Crystal; Space group; Method; Predicted band gap [eV]
GeIr2O6; #12; ML-HSE06; 0.44
Ni3In4O9; #113; ML-HSE06; 2.18